Output of a DFT surrogate (not simulated directly)

crystal & symmetry & functional & estimated band gap [eV] \\
\hline
BiZr3F15 & P-1 & ML-DFT-HSE06 & 6.94 \\